According to ML-r2SCAN, Mg2 Ni1 Pt1 (Cmmm, No. 65) has a reflectivity for light of wavelength 650 nm of 66.3 %.